ML-r2SCAN meta-GGA predicts that ZrRh$_2$IrB (space group P4/mmm) has a max. plasma freq. of 1.18 eV.
ML-r2SCAN meta-GGA gives Mg$_2$Ti$_{18}$Al$_3$Ga (space group P2/m) an elastic constant C$_{66}$ of 64.7 GPa.
ML-r2SCAN meta-GGA gives Ti2VMo2NF4 (space group C2/m) an absorption cross section per particle volume (C$_{abs}$/V) for a small sphere immersed in water, 400 to 700 nm of 16.4 μm²/μm³.
ML-r2SCAN meta-GGA predicts that Re$_2$Ni$_{12}$Pt$_8$W$_9$ (space group C2/m) has a universal anisotropy of 0.59.
ML-r2SCAN meta-GGA gives Sr$_2$Pt$_2$Zn (space group Immm) an ε$_2$^inter(5 eV) of 5.10.
ML-r²SCAN+rVV10 predicts that MnNb3Fe2Se15 (space group P21/m) has a current spin polarization of 12 %.
ML-r²SCAN, against HSE06's band edges predicts that a substitutional Pb impurity at the Mg site in Mg$_3$BeTe$_4$ (space group I$\bar{4}$2m) has a depth of the defect's deepest level from the nearer band edge of 1.11 eV.
ML-r²SCAN+U gives CuYb$_2$O$_4$ (space group Imma) an energy offset of the next same-spin conduction band of 0.00 eV.